- Ti16Ni6TePd (Pmma): ML-r2SCAN meta-GGA ΔEf -0.32 eV per atom
- MoTi11Si24 (C2): ML-r2SCAN meta-GGA ΔEf -0.52 eV per atom
- Ta2HfAsP2 (C2/m): ML-r2SCAN meta-GGA ΔEf -0.93 eV per atom
- Ru3ScK2O12 (P-1): ML-r2SCAN meta-GGA ΔEf -1.48 eV per atom